crystal & symmetry & case & theory & energy cost of swapping two nearby atoms [eV] \\
\hline
Ho5MgZn3 & P-31m & Mg and Ho on each other's sites, charge: 0 & ML-r2SCAN & 0.43 \\
copper germanate (CuGeO3) & Pmma & Cu and Ge on each other's sites, charge: 0 & ML-r2SCAN+rVV10 & 2.30 \\
Zr14H28Co3N6O20P4 & P-1 & N and O on each other's sites, charge: 0 & ML-r2SCAN+rVV10 & 0.15 \\
V3Pd & Pm-3n & Pd and V on each other's sites, charge: 0 & ML-r2SCAN & 0.41 \\
Ca3Nd(BO3)3 & R-3 & Ca and Nd on each other's sites, charge: 0 & ML-r2SCAN & 0.54 \\
Y4Al5P3RuAu7 & C2/m & Ru and P on each other's sites, charge: 0 & ML-r2SCAN & 1.72 \\
LaSc2GaN4 & I-42m & N and Ga on each other's sites, charge: 0 & ML-r2SCAN & 7.31 \\
Sr2Ag6InGa & C2/m & Ag and In on each other's sites, charge: 0 & ML-r2SCAN & 0.09 \\
Cd5Tl2 & R-3m & Cd and Tl on each other's sites, charge: 0 & ML-r2SCAN & 0.11 \\
Ba2Fe3Ni17 & Cmm2 & Ba and Ni on each other's sites, charge: 0 & ML-r2SCAN & 4.04 \\
FeCoPt2 & P4/mmm & Fe and Co on each other's sites, charge: 0 & ML-r2SCAN & 0.36 \\
BaNi2Si2O7 & Cmcm & Si and Ni on each other's sites, charge: 0 & ML-r2SCAN & 3.17 \\